Estimated by a model fitted to DFT

Crystal, Theory, Remark, Result
Mo(110) on TaB(111) (CrB structure), ML-r²SCAN+rVV10, "this method has passed no lab check, and failed one on pairs that react", work of separation (WoS) 5.1 J/m^2
I4_1md NbP(001) on a Fm-3m SrS(100) substrate, ML-r²SCAN+rVV10, this method failed a lab check: work of separation, work of interfacial separation 1.3 J/m^2
Pd(111)/baddeleyite-type ZrO2(001) interface, ML-r²SCAN+rVV10, this method failed a lab check: a work of adhesion's change between two substrates, work of separation (WoS) 1.4 J/m^2
P-3m1 Ta2C(0001) on a R-3m TlBiS2(0001) substrate, ML-r²SCAN+rVV10, this method failed a lab check: work of separation, work of interfacial separation 0.8 J/m^2
R-3m Pt2Te3(0001) on a Fm-3m CeO2(111) substrate, ML-r²SCAN+rVV10, this method failed a lab check: work of separation, work of interfacial separation 0.5 J/m^2
P4/mbm V3B2(110) on Pm-3m SrTl(100), ML-r²SCAN+rVV10, -, work of interfacial separation 2.6 J/m^2
P-31m Ta2N(10-10) on a Pca2_1 ZrO2(100) substrate, ML-r²SCAN+rVV10, this method failed a lab check: work of separation, work of interfacial separation 3.3 J/m^2
Fm-3m ScS(100) on a Pa-3 RuSe2(100) substrate, ML-r²SCAN+rVV10, this method failed a lab check: work of separation, work of interfacial separation 1.3 J/m^2
P6_422 TaSi2(10-10) on an I4/mcm Mo5Si3(100) substrate, ML-r²SCAN+rVV10, -, work of interfacial separation 4.6 J/m^2
Pm-3m YbIn(110) on a Pm-3m PrB6(111) substrate, ML-r²SCAN+rVV10, -, work of interfacial separation 1.8 J/m^2
P-3m1 Zr5Te6(10-10) on a Pnma Ni2Ge(100) substrate, ML-r²SCAN+rVV10, -, work of interfacial separation 1.9 J/m^2
I4mm Pb2ZrTiO6(100) [perovskite (110)] on a P4/nmm LaOF(100) substrate, ML-r²SCAN+rVV10, -, work of interfacial separation 1.4 J/m^2
Pm-3m Ni3Si(110) on a Pnma IrSi(010) substrate, ML-r²SCAN+rVV10, -, work of interfacial separation 4.2 J/m^2
Pm-3m NbRh3(110) on a Pm-3m YMg(100) substrate, ML-r²SCAN+rVV10, -, work of interfacial separation 4.5 J/m^2
Fm-3m PbF2(111) on I4/mmm Ba2ZrS4(001), ML-r²SCAN+rVV10, -, work of interfacial separation 0.6 J/m^2
Im-3m Nb(110) on I4mm BaSrTi2O6(110) [perovskite (100)], ML-r²SCAN+rVV10, this method failed a lab check: work of separation, work of interfacial separation 3 J/m^2